amorphous Ge38Se52S10 was studied in ML-r²SCAN+rVV10 (remark: a learned potential made the glass), where its elastic modulus equals 21 GPa.